Estimates for ideal, clean interfaces

BaAg2(112) (Imma)/Ru(10-10) (P63/mmc) stack
functional: surrogate r2SCAN+rVV10
ideal work of separation (W_sep): 2.7 J m-2

Fm-3m Ir(111) on P63/mcm Zr5Al3C(0001)
functional: surrogate r2SCAN+rVV10
ideal work of separation (W_sep): 5.2 J m-2

Ru5Si3(010) (Pbam)/HfN(100) (Fm-3m) stack
functional: surrogate r2SCAN+rVV10
ideal work of separation (W_sep): 3.4 J m-2

TaNi3(010) (Pmmn)/YB2(10-11) (P6/mmm) stack
functional: surrogate r2SCAN+rVV10
ideal work of separation (W_sep): 4.1 J m-2

Pm-3m SmRh(110) on Pnma SrHfO3(010)
functional: surrogate r2SCAN+rVV10
remark: this method failed a lab check: work of separation
ideal work of separation (W_sep): 2.1 J m-2

4H SiC(0001)A/ZnSiO3(100) (C2/c) stack
functional: surrogate r2SCAN+rVV10
ideal work of separation (W_sep): 4.2 J m-2

La(001) on top of GeO2(101) (rutile type)
functional: surrogate r2SCAN+rVV10
remark: this method failed a lab check: a work of adhesion's change between two substrates
separation work: 3.8 J m-2

Pm-3m ScRh3(100) on Pnma SrRuO3(010)
functional: surrogate r2SCAN+rVV10
ideal work of separation (W_sep): 4.2 J m-2

ZrC(100) (Fm-3m)/Cu(110) (Fm-3m) stack
functional: surrogate r2SCAN+rVV10
ideal work of separation (W_sep): 2.4 J m-2

Pb(111) (Fm-3m)/RuAs2(010) (Pnnm) stack
functional: surrogate r2SCAN+rVV10
remark: this method failed a lab check: work of separation
ideal work of separation (W_sep): 1.2 J m-2

P-6m2 MoP(10-10) on P4/nmm LaOCl(001)
functional: surrogate r2SCAN+rVV10
remark: this method failed a lab check: work of separation
ideal work of separation (W_sep): 0.3 J m-2

K(110) on top of spinel-type MgAl2O4(001)
functional: surrogate r2SCAN+rVV10
remark: this method failed a lab check: a work of adhesion's change between two substrates
separation work: 0.3 J m-2

Nb4AlC3(0001) (P63/mmc)/AlN(0001)A (P63mc) stack
functional: surrogate r2SCAN+rVV10
remark: this method failed a lab check: work of separation
ideal work of separation (W_sep): 4 J m-2

CuAl2(110) (I4/mcm)/GeSb2Te4(0001) (R-3m) stack
functional: surrogate r2SCAN+rVV10
remark: this method failed a lab check: work of separation
ideal work of separation (W_sep): 0.7 J m-2

HfIr3(100) (Pm-3m)/Mo2B(001) (I4/mcm) stack
functional: surrogate r2SCAN+rVV10
ideal work of separation (W_sep): 6.9 J m-2

Im-3 IrP3(100) on P2/c InTaO4(010)
functional: surrogate r2SCAN+rVV10
ideal work of separation (W_sep): 0.8 J m-2

P4/nmm BaHI(001) on F-43m AgI(110)
functional: surrogate r2SCAN+rVV10
ideal work of separation (W_sep): 0.2 J m-2

Nb2O5(111) (C2/c)/MgBr2(0001) (P-3m1) stack
functional: surrogate r2SCAN+rVV10
ideal work of separation (W_sep): 0.3 J m-2

YCuO2(11-20) (P63/mmc)/SiSe2(010) (Ibam) stack
functional: surrogate r2SCAN+rVV10
ideal work of separation (W_sep): 0.4 J m-2

ZrTe3(001) (P21/m)/HfH2(101) (I4/mmm) stack
functional: surrogate r2SCAN+rVV10
ideal work of separation (W_sep): 0.9 J m-2

V2B3(010) (Cmcm)/LaCd(100) (Pm-3m) stack
functional: surrogate r2SCAN+rVV10
ideal work of separation (W_sep): 2.6 J m-2

LaSn3(110) (Pm-3m)/BaTiO3(100) (P4mm) stack
functional: surrogate r2SCAN+rVV10
remark: this method failed a lab check: work of separation
ideal work of separation (W_sep): 1.4 J m-2

ZrGe2(001) (Cmcm)/DyH2(110) (Fm-3m) stack
functional: surrogate r2SCAN+rVV10
ideal work of separation (W_sep): 1.6 J m-2

Ta(110) (Im-3m)/Ba3SnO(110) (Pm-3m) stack
functional: surrogate r2SCAN+rVV10
ideal work of separation (W_sep): 1.3 J m-2

Pm-3n Nb3Ge(100) on P4132 Ta3Al2C(100)
functional: surrogate r2SCAN+rVV10
ideal work of separation (W_sep): 4.7 J m-2

MgB7(011) (Imma)/MgH2(110) (P42/mnm) stack
functional: surrogate r2SCAN+rVV10
ideal work of separation (W_sep): 2 J m-2

Li(110) (Im-3m)/CoPt(001) (P4/mmm) stack
functional: surrogate r2SCAN+rVV10
ideal work of separation (W_sep): 3.3 J m-2

LaOF(001) (P4/nmm)/Co3O4(100) (Fd-3m) stack
functional: surrogate r2SCAN+rVV10
ideal work of separation (W_sep): 1.9 J m-2

Ta(110) (Im-3m)/KErTe2(10-14) (R-3m) stack
functional: surrogate r2SCAN+rVV10
remark: this method failed a lab check: work of separation
ideal work of separation (W_sep): 1.5 J m-2

LaRh(010) (Cmcm)/TaB2(10-11) (P6/mmm) stack
functional: surrogate r2SCAN+rVV10
ideal work of separation (W_sep): 2.4 J m-2

I-4 Ti3Ge(101) on P-421c Pd4Se(100)
functional: surrogate r2SCAN+rVV10
ideal work of separation (W_sep): 4.6 J m-2

ZrW2(110) (Fd-3m)/PrPt2(110) (Fd-3m) stack
functional: surrogate r2SCAN+rVV10
ideal work of separation (W_sep): 5 J m-2